Surrogate-model predictions

Task: estimate the ML-r2SCAN+rVV10 result for orthorhombic PtGe2(010) on triclinic Nb2Se9(001) (remark: this method failed a lab check: work of separation).
Answer: work of separation 0.71 J/m²

Task: estimate the ML-r2SCAN+rVV10 result for Rh(001) on top of B-ended W2B(001) (remark: this method has passed no lab check, and failed one on pairs that react).
Answer: work of separation 5.36 J/m²

Task: estimate the ML-r2SCAN+rVV10 result for fcc Au(100) on hcp Os(10-11).
Answer: work of separation 3.61 J/m²

Task: estimate the ML-r2SCAN+rVV10 result for Pmn21 Ag3PS4(100) on P43212 Y2Ge2O7(001).
Answer: work of separation 0.83 J/m²

Q: What does ML-r2SCAN+rVV10 give for Ce(001) on top of LiF(001) (remark: this method failed a lab check: a work of adhesion's change between two substrates)?
A: The work of separation is 0.37 J/m².

Task: estimate the ML-r2SCAN+rVV10 result for Fm-3m LaSe(100) on P63/mmc C(0001).
Answer: work of separation 0.52 J/m²

Q: What does ML-r2SCAN+rVV10 give for Fd-3m LaMg2(110) on I4/m Ti5Se4(100)?
A: The work of separation is 1.16 J/m².

Task: estimate the ML-r2SCAN+rVV10 result for cubic FeNi3(111) on trigonal Sc2C(01-11).
Answer: work of separation 3.28 J/m²

Q: What does ML-r2SCAN+rVV10 give for brownmillerite-type Ca2Al2O5(010) on rhombohedral Ga2O3(01-12)?
A: The work of separation is 2.02 J/m².

Q: What does ML-r2SCAN+rVV10 give for tetragonal YSi2(001) on tetragonal Ba2SnO4(001) (remark: this method failed a lab check: work of separation)?
A: The work of separation is 0.89 J/m².

Q: What does ML-r2SCAN+rVV10 give for orthorhombic Pt2Ge3(100) on hexagonal MgB2(0001)?
A: The work of separation is 2.94 J/m².

Q: What does ML-r2SCAN+rVV10 give for Bi(0001) on WB(110) (α-MoB structure) (remark: this method has passed no lab check, and failed one on pairs that react)?
A: The work of separation is 1.02 J/m².

Q: What does ML-r2SCAN+rVV10 give for tetragonal NbAs(101) on hexagonal AlN(10-10) (remark: this method failed a lab check: work of separation)?
A: The work of separation is 1.58 J/m².

Task: estimate the ML-r2SCAN+rVV10 result for cubic FeRh(100) on cubic CoSi(100).
Answer: work of separation 4.16 J/m²

Task: estimate the ML-r2SCAN+rVV10 result for rhombohedral CaPdF6(01-12) on rhombohedral CdCl2(0001).
Answer: work of separation 0.13 J/m²

Task: estimate the ML-r2SCAN+rVV10 result for hcp Er(10-11) on rhombohedral RbHoSe2(10-11) (remark: this method failed a lab check: work of separation).
Answer: work of separation 1.27 J/m²

Q: What does ML-r2SCAN+rVV10 give for hexagonal Zr5Si3(10-10) on trigonal GaPO4(10-12) (remark: this method failed a lab check: work of separation)?
A: The work of separation is 2.85 J/m².

Q: What does ML-r2SCAN+rVV10 give for P63/mmc VP(10-10) on Imma BaAg2(112)?
A: The work of separation is 1.57 J/m².

Task: estimate the ML-r2SCAN+rVV10 result for cubic TaC(100) on cubic V3Sb(110).
Answer: work of separation 4.1 J/m²

Task: estimate the ML-r2SCAN+rVV10 result for hexagonal Ti2GaC(0001) on cubic YIr2(111).
Answer: work of separation 4.14 J/m²

Task: estimate the ML-r2SCAN+rVV10 result for rhombohedral Y2C(10-14) on orthorhombic Ca2Ga2O5(110) (remark: this method failed a lab check: work of separation).
Answer: work of separation 2.04 J/m²

Task: estimate the ML-r2SCAN+rVV10 result for P4/mmm PdHg(101) on R-3m YOF(0001) (remark: this method failed a lab check: work of separation).
Answer: work of separation 0.36 J/m²

Q: What does ML-r2SCAN+rVV10 give for Cmcm Fe3Al2Si4(010) on P42/mnm TaO2(100)?
A: The work of separation is 1.55 J/m².

Task: estimate the ML-r2SCAN+rVV10 result for tetragonal TaAs(101) on bcc Na(100).
Answer: work of separation 1.49 J/m²

Task: estimate the ML-r2SCAN+rVV10 result for B2 VTc(110) on ZrSi2-type HfGe2(021).
Answer: work of separation 3.54 J/m²

Task: estimate the ML-r2SCAN+rVV10 result for hexagonal Ti(0001) on cubic LaRu2(100).
Answer: work of separation 4.26 J/m²

Task: estimate the ML-r2SCAN+rVV10 result for Li(110) on top of HfSiO4(100) (remark: this method failed a lab check: a work of adhesion's change between two substrates).
Answer: work of separation 1.15 J/m²

Task: estimate the ML-r2SCAN+rVV10 result for Al(111) on top of Si-ended La2SiO5(010) (remark: this method failed a lab check: a work of adhesion's change between two substrates).
Answer: work of separation 1.04 J/m²

Task: estimate the ML-r2SCAN+rVV10 result for Ruddlesden-Popper Ba2ZrS4(101) on rhombohedral Al2O3(11-23).
Answer: work of separation 1.42 J/m²

Task: estimate the ML-r2SCAN+rVV10 result for ZrSi2-type HfGe2(010) on hexagonal Pt2B(0001).
Answer: work of separation 3.76 J/m²

Q: What does ML-r2SCAN+rVV10 give for Sc(0001) on top of Al-ended Ti3AlC2(0001) (remark: this method has passed no lab check, and failed one on pairs that react)?
A: The work of separation is 3.05 J/m².

Task: estimate the ML-r2SCAN+rVV10 result for P6/mmm YCu5(10-10) on Fm-3m CaS(100) (remark: this method failed a lab check: work of separation).
Answer: work of separation 1 J/m²